Approximate values from a learned model for possibly hypothetical materials:

crystal  method  remark  dielectric constant κ (static)
a-Zr$_{0.44}$Hf$_{0.33}$Ti$_{0.23}$O$_2$  ML-DFT-r2SCAN  a learned potential made the glass  23.0